Q: What does ML-r2SCAN give for the (310) surface of Mg2PbO4 in Fd-3m?
A: The specific surface energy is 1.35 J m-2.

Task: estimate the ML-r2SCAN result for a (102)-oriented tetragonal Sn3MgCa4 surface in No. 140.
Answer: specific surface energy 0.73 J m-2

Task: estimate the ML-r2SCAN+rVV10 result for the (201) face of tetragonal Cu3VTe4 (copper vanadium telluride) in No. 91.
Answer: specific surface energy 0.54 J m-2

Q: What does ML-PBEsol give for a (10-10)-oriented hexagonal Ni6FeSi3 surface in No. 186?
A: The specific surface energy is 2.14 J m-2.

Task: estimate the ML-r2SCAN result for the (100) surface of NaLi3GeO4 in I4/m.
Answer: specific surface energy 0.85 J m-2

Task: estimate the ML-r2SCAN+rVV10 result for a (011)-oriented triclinic C16H10HgN4O2 surface in No. 2.
Answer: specific surface energy 0.15 J m-2

Task: estimate the ML-r2SCAN+rVV10 result for a (101)-oriented orthorhombic K2NiBiSbPt surface in No. 65.
Answer: specific surface energy 0.46 J m-2

Task: estimate the ML-r2SCAN+rVV10 result for the (110) surface of Nd2MgGe4 in P-4m2.
Answer: specific surface energy 0.95 J m-2